Zn4TeS3 in R3m, Te vacancy defect (Vac_Te), Δμ at the growth limit of lowest defect ΔHf | ML-r2SCAN with HSE06 band edges (remark: further charges may be stable) | formation energy ΔEf with the Fermi level at the center of the bandgap: 0.79 eV
Am4Bi2O9 in P1, N on O's site | an ML model of the study of a defect (r2SCAN, against HSE06's band edges) (remark: further charges may be stable) | defect formation energy at mid-gap under the most favorable growth conditions: 2.52 eV
RbBaCaH3S in P4/nmm, As substituting for S (As_S), Δμ at the growth limit of lowest defect ΔHf | ML-r2SCAN+rVV10 with HSE06 band edges (remark: further charges may be stable) | formation energy ΔEf with the Fermi level at the center of the bandgap: 1.07 eV
RaBa2SrCe4As8 in C2/m, native Ba interstitial (Ba_i), Δμ at the growth limit of lowest defect ΔHf | ML-r2SCAN+rVV10 with HSE06 band edges (remark: further charges may be stable) | formation energy ΔEf with the Fermi level at the center of the bandgap: 2.40 eV
Ge2SiS4 in P2_1/c, N substituting for S (N_S), Δμ at the growth limit of lowest defect ΔHf | ML-r2SCAN+rVV10 with HSE06 band edges (remark: further charges may be stable) | formation energy ΔEf with the Fermi level at the center of the bandgap: 1.58 eV
CaCF in C2/m, Cl on F's site, in the growth that favours it most | ML-r2SCAN with HSE06 band edges (remark: further charges may be stable) | formation energy ΔEf with the Fermi level at the center of the bandgap: 1.54 eV
Mg3BeSe4 in P-43m, Be vacancy, in the growth that favours it most | ML-r2SCAN+rVV10 with HSE06 band edges (remark: further charges may be stable) | formation energy ΔEf with the Fermi level at the center of the bandgap: 1.32 eV
iron trigallide (FeGa3) in P4_2/mnm, Ti substituting for Ga (Ti_Ga), Δμ at the growth limit of lowest defect ΔHf | ML-r2SCAN with HSE06 band edges (remark: further charges may be stable) | formation energy ΔEf with the Fermi level at the center of the bandgap: 1.62 eV